Values estimated by a neural network:

La2Pd3MgSn4 (No. 115)
functional: ML-r2SCAN meta-GGA
elastic constant C13: 77 GPa

Ca5Cu5Pd3Au (No. 123)
functional: ML-r2SCAN meta-GGA
elastic constant C13: 48 GPa

Y6PdZn5 (No. 65)
functional: ML-r2SCAN meta-GGA
elastic constant C13: 51 GPa

Sr2SnSbP (No. 11)
functional: ML-r²SCAN+rVV10
elastic constant C13: 23 GPa

ScTi4Ir5 (P4/mmm)
functional: ML-r2SCAN meta-GGA
elastic constant C13: 170 GPa

Pd4DyAl3 (No. 44)
functional: ML-r2SCAN meta-GGA
elastic constant C13: 104 GPa

C15H17IO3 (No. 2)
functional: ML-r²SCAN+rVV10
elastic constant C13: 8 GPa

Ta2V3Mo (No. 166)
functional: ML-r2SCAN meta-GGA
elastic constant C13: 167 GPa

YCdCu (No. 74)
functional: ML-r2SCAN meta-GGA
elastic constant C13: 62 GPa

MgV2Ga3O9 (No. 59)
functional: ML-r²SCAN+U
elastic constant C13: 124 GPa

RaLa2S4 (No. 63)
functional: ML-r2SCAN meta-GGA
elastic constant C13: 37 GPa

SrEu2Sc2ZnNi (No. 107)
functional: ML-r2SCAN meta-GGA
elastic constant C13: 22 GPa

Fe5Ni2Tm (No. 139)
functional: ML-r2SCAN meta-GGA
elastic constant C13: 120 GPa

Se2LaGe4 (No. 71)
functional: ML-r2SCAN meta-GGA
elastic constant C13: 38 GPa

Y9Co9Cu15Pt2Rh6Au10 (No. 59)
functional: ML-r2SCAN meta-GGA
elastic constant C13: 106 GPa

TaNb2B6 (No. 191)
functional: ML-r2SCAN meta-GGA
elastic constant C13: 192 GPa